Be$_3$CaO$_8$SrZn$_3$ in I-42d, No. 122 | ML-r²SCAN | estimated volume deformation potential of the minimum direct band gap: -3.8 eV
potassium lithium rhodium hydride K$_2$LiRhH$_6$ in P-3m1, No. 164 | ML-r²SCAN | estimated volume deformation potential of the minimum direct band gap: -0.6 eV
Br$_3$Cl$_4$CsW$_3$ in P-31c, No. 163 | ML-r2SCAN+U+rVV10 | estimated volume deformation potential of the minimum direct band gap: 0.6 eV
Ba5Bi3F19 in I4cm | ML-r²SCAN | estimated volume deformation potential of the minimum direct band gap: 0.1 eV
ZrTiSnO6 in P42nm | ML-r²SCAN | estimated volume deformation potential of the minimum direct band gap: -2.9 eV
Nd3MnO6 in Cmc21 | ML-r2SCAN+U (remark: 4f levels left out) | estimated volume deformation potential of the minimum direct band gap: 0.2 eV
lithium scandium telluride Li$_3$ScTe$_3$ in R-3, No. 148 | ML-r²SCAN | estimated volume deformation potential of the minimum direct band gap: 0.9 eV
ZnTaSbO6 in P-31c | ML-r²SCAN | estimated volume deformation potential of the minimum direct band gap: -2.5 eV
strontium platinum oxide Sr$_6$PtO$_5$ in C2/m, No. 12 | ML-r²SCAN | estimated volume deformation potential of the minimum direct band gap: 0.5 eV
Li2ZrSiO5 in P4/nmm | ML-r²SCAN | estimated volume deformation potential of the minimum direct band gap: -1.7 eV
ordered ZnTe$_{0.2}$S$_{0.8}$ in I-4, No. 82 | ML-r2SCAN+rVV10 | estimated volume deformation potential of the minimum direct band gap: -4.3 eV
strontium magnesium oxide SrMgO$_2$ in R-3m, No. 166 | ML-r²SCAN | estimated volume deformation potential of the minimum direct band gap: -3.3 eV
As$_2$N$_4$O$_9$Sn$_6$Zr$_3$ in Pnc2, No. 30 | ML-r²SCAN | estimated volume deformation potential of the minimum direct band gap: 0.9 eV
AlCaOP in Pmc2$_1$, No. 26 | ML-r²SCAN | estimated volume deformation potential of the minimum direct band gap: -0.1 eV
Li5InF8 in I-4 | ML-r²SCAN | estimated volume deformation potential of the minimum direct band gap: -3.7 eV